{"compound": "tetragonal GdBi3O6", "space_group": "P-42m, no. 111", "system": "Vac_O", "method": "ML-r²SCAN with HSE06 band edges", "remark": "further charges may be stable", "(+/0) thermodynamic transition level above the valence band edge [eV]": 2.5}
{"compound": "ML molybdenum ditelluride on a tantalum(111) electrode", "method": "ML-r²SCAN+rVV10 with HSE06 band edges", "remark": "this method failed a lab check", "φ_Bn [eV]": 0.6}
{"compound": "ML platinum disulfide on a scandium(10-10) electrode", "method": "ML-r²SCAN+rVV10 with HSE06 band edges", "remark": "this method failed a lab check", "φ_Bn [eV]": 1.9}
{"compound": "P4mm BaTiO3(100) on P4/nmm LaSF(101), fit 2", "method": "ML-r²SCAN+rVV10 with HSE06 band edges", "valence-band offset (BaTiO3 minus LaSF) [eV]": -0.9}
{"compound": "a-Si0.78Sr0.19Ti0.03OxNy (N/(N+O) = 0.4)", "method": "ML-DFT (r2SCAN)", "remark": "a learned potential made the glass", "predicted E_gap (incl. tail states) [eV]": 2.5}
{"compound": "trigonal ordered WTe1.5Se0.5", "space_group": "P3m1, no. 156", "system": "H_i", "method": "an ML model of the study of a defect (r²SCAN+rVV10, against HSE06's band edges)", "remark": "further charges may be stable", "E_f(defect) at E_F = (E_V + E_C)/2 for the most favorable chemical potentials [eV]": 1.1}
{"compound": "C", "space_group": "P63/mmc", "system": "dilute Ag solute", "method": "ML-r²SCAN+rVV10", "E_sol relative to the pure solute element [eV]": 7.6}
{"compound": "Mn2CdGaSi2Sn2", "space_group": "P3", "system": "neutral Cd vacancy, Cd-rich", "method": "ML-DFT (r2SCAN)", "formation energy [eV]": 0.3}
{"compound": "gallium(010) deposited on tin dioxide (100) (rutile type)", "method": "ML-r²SCAN+rVV10 with HSE06 band edges", "φ_Bn [eV]": -0.6}
{"compound": "orthorhombic YMgInGa", "space_group": "Pmmm, no. 47", "system": "(112)-oriented surface", "method": "ML-DFT (r2SCAN)", "specific surface energy [J m⁻²]": 1.0}
{"compound": "amorphous Hf0.9Si0.1O1.45N0.36 on Si", "method": "ML-r²SCAN with hybrid band edges", "remark": "a learned potential made the glass; this method failed a lab check", "electron tunneling barrier [eV]": 1.3}
{"compound": "monolayer phosphorene on Sc(10-10)", "method": "ML-r²SCAN+rVV10 with HSE06 band edges", "remark": "this method failed a lab check", "φ_Bn [eV]": 1.0}
{"compound": "amorphous SiO2/HfO2 stack with a layer of cesium oxide", "method": "ML-DFT (r2SCAN)", "remark": "a learned potential made the glass; this method failed a lab check; the HfO2 is largely crystalline", "shift in threshold voltage [V]": -2.19}
{"compound": "BeAl4S7", "space_group": "C2/m", "method": "ML-r²SCAN+rVV10", "lattice contribution to the thermal conductivity at 300 K (directional average, single isotope per element, r2SCAN + BTE) [W m-1 K-1]": 4}
{"compound": "gallium antimonide (001)/AuCu3 interface", "method": "ML-DFT (r2SCAN)", "interface energy E_int [J m⁻²]": 0.8}
{"compound": "BaVOF5", "space_group": "Pbcm", "method": "ML-DFT (r2SCAN)", "conduction-band effective mass [mₑ]": 22}